Estimates for ideal, clean interfaces

surrogate r2SCAN+rVV10 run on Tl(0001) on B-ended YB2(0001) (aluminium diboride structure) (remark: this method has passed no lab check, and failed one on pairs that react) finished: ideal work of separation = 2.1 J/m2
surrogate r2SCAN+rVV10 run on P4/mbm Hf3Si2(110) on P-6m2 LiPd(0001) finished: ideal work of separation = 4.3 J/m2
surrogate r2SCAN+rVV10 run on I4/mcm Ir3Si(101) on Pm-3n Cr3Si(100) finished: ideal work of separation = 4.9 J/m2
surrogate r2SCAN+rVV10 run on rhombohedral ZnPdF6(01-12)/cubic K2SiF6(111) finished: ideal work of separation = 0.2 J/m2
surrogate r2SCAN+rVV10 run on P-3m1 Ni2In3(01-11) on P6/mmm LaZn5(10-10) finished: ideal work of separation = 2.3 J/m2
surrogate r2SCAN+rVV10 run on cubic SrHg(100)/AlB2-type YSi2(10-11) finished: ideal work of separation = 1.5 J/m2
surrogate r2SCAN+rVV10 run on CuAu(101)–TiSi-terminated Ti5Si3(10−11) interface (remark: this method has passed no lab check, and failed one on pairs that react) finished: ideal work of separation = 3.2 J/m2
surrogate r2SCAN+rVV10 run on tetragonal Nb5Se4(110)/cubic ZrRu(110) finished: ideal work of separation = 2.3 J/m2
surrogate r2SCAN+rVV10 run on Fm-3m Co2MnSi(110) on F-43m ZnS(110) (remark: this method failed a lab check: work of separation) finished: ideal work of separation = 1.3 J/m2
surrogate r2SCAN+rVV10 run on Cu3Au(111)–KMgF3(110) interface (remark: this method failed a lab check: a work of adhesion's change between two substrates) finished: ideal work of separation = 0.5 J/m2
surrogate r2SCAN+rVV10 run on cubic YIr2(110)/rutile IrO2(100) finished: ideal work of separation = 3.8 J/m2
surrogate r2SCAN+rVV10 run on trigonal Sc2C(01-11)/rhombohedral NaLuS2(10-14) (remark: this method failed a lab check: work of separation) finished: ideal work of separation = 0.9 J/m2
surrogate r2SCAN+rVV10 run on I4/mcm Ir3Si(101) on I-42m V3S(101) finished: ideal work of separation = 4.5 J/m2
surrogate r2SCAN+rVV10 run on P-3m1 BaMg2Sb2(10-11) on C2/m As2Te3(001) finished: ideal work of separation = 0.5 J/m2
surrogate r2SCAN+rVV10 run on rhombohedral Y2C(10-14)/scheelite-type CaZnF4(001) (remark: this method failed a lab check: work of separation) finished: ideal work of separation = 2.3 J/m2
surrogate r2SCAN+rVV10 run on P-1 Ca2V2O7(001) on P4/nmm LaOF(100) finished: ideal work of separation = 0.9 J/m2
surrogate r2SCAN+rVV10 run on rhombohedral PtTe(0001)/AlB2-type ThNi2(10-11) finished: ideal work of separation = 1.7 J/m2
surrogate r2SCAN+rVV10 run on rutile RuO2(100)/orthorhombic Rb2PtS2(011) (remark: this method failed a lab check: work of separation) finished: ideal work of separation = 0.7 J/m2
surrogate r2SCAN+rVV10 run on TiSi2(001) [Cmcm]/orthorhombic IrGe(001) finished: ideal work of separation = 2.8 J/m2
surrogate r2SCAN+rVV10 run on Rh(111) on LaPO4(001) (monazite structure) (remark: this method failed a lab check: a work of adhesion's change between two substrates) finished: ideal work of separation = 0.9 J/m2
surrogate r2SCAN+rVV10 run on tetragonal Ba2Nb5O9(001)/orthorhombic LaOS(111) (remark: this method failed a lab check: work of separation) finished: ideal work of separation = 1.3 J/m2
surrogate r2SCAN+rVV10 run on orthorhombic PtF4(100)/monoclinic Nb2O5(100) finished: ideal work of separation = 1.2 J/m2
surrogate r2SCAN+rVV10 run on tetragonal CoPt(001)/cubic Yb(100) finished: ideal work of separation = 3.5 J/m2
surrogate r2SCAN+rVV10 run on orthorhombic Pd3S(001)/bcc Cr(100) finished: ideal work of separation = 3.5 J/m2